{"compound": "AsO5SiSr", "space_group": "C2/c", "method": "ML-HSE06", "estimated band gap [eV]": 1.56}
{"compound": "RhHf3Se6", "space_group": "R-3", "method": "ML-HSE06", "estimated band gap [eV]": 0.00}
{"compound": "Sm3As3W2O18", "space_group": "P1", "method": "ML-GW (G0W0 from r2SCAN)", "remark": "4f levels left out", "estimated band gap [eV]": 6.25}
{"compound": "Ag3O3Ta2", "space_group": "P4/mmm", "method": "ML-HSE06", "estimated band gap [eV]": 0.00}
{"compound": "Cl4CuLiRb2", "space_group": "Cmcm", "method": "ML-HSE06", "estimated band gap [eV]": 4.32}
{"compound": "P3S2SeY6", "space_group": "C2/m", "method": "ML-HSE06+D3", "estimated band gap [eV]": 0.00}
{"compound": "CsBeH3", "space_group": "C2/m", "method": "ML-HSE06", "estimated band gap [eV]": 5.18}
{"compound": "Al3CoO6", "space_group": "Ia-3", "method": "ML-DD-RSH-CAM with spin-orbit coupling", "estimated band gap [eV]": 5.97}
{"compound": "MnSTe", "space_group": "F-43m", "method": "ML-HSE06 with spin-orbit coupling", "estimated band gap [eV]": 0.00}
{"compound": "Ni3Se4", "space_group": "Fd-3m", "method": "ML-HSE06", "estimated band gap [eV]": 0.00}
{"compound": "GaCaBrCl4", "space_group": "C2/m", "method": "ML-HSE06", "estimated band gap [eV]": 4.85}
{"compound": "EuCr2Te4", "space_group": "P-1", "method": "ML-HSE06", "estimated band gap [eV]": 0.00}
{"compound": "Cu3LaO6", "space_group": "P21/m", "method": "ML-HSEsol", "estimated band gap [eV]": 1.84}
{"compound": "CuK2Sb", "space_group": "Cmcm", "method": "ML-HSE06", "estimated band gap [eV]": 1.76}
{"compound": "Ag3AsO9Sb2", "space_group": "P321", "method": "ML-HSE06", "estimated band gap [eV]": 1.53}
{"compound": "Ba8BrN5", "space_group": "I-4", "method": "ML-HSE06", "estimated band gap [eV]": 1.63}
{"compound": "BaTe3V", "space_group": "Pnma", "method": "ML-HSE06", "estimated band gap [eV]": 0.00}
{"compound": "AlEr4S2", "space_group": "Cmcm", "method": "ML-HSE06", "remark": "4f levels left out", "estimated band gap [eV]": 0.00}
{"compound": "As7HgLi23O32S", "space_group": "P1", "method": "ML-HSE06", "estimated band gap [eV]": 4.25}
{"compound": "Co2SnY2", "space_group": "Cmmm", "method": "ML-HSE06", "estimated band gap [eV]": 0.00}
{"compound": "MnMoO4 (manganese molybdate)", "space_group": "C2/m", "method": "ML-HSE06", "estimated band gap [eV]": 3.55}
{"compound": "Cu6NbRu5Sn5V4", "space_group": "Pm", "method": "ML-HSE06", "estimated band gap [eV]": 0.00}
{"compound": "Be8Ga8MoN24Si7", "space_group": "P1", "method": "ML-HSE06", "estimated band gap [eV]": 2.49}
{"compound": "BiGa2S4", "space_group": "P4/nnc", "method": "ML-DD-r2SCANH with spin-orbit coupling", "estimated band gap [eV]": 3.45}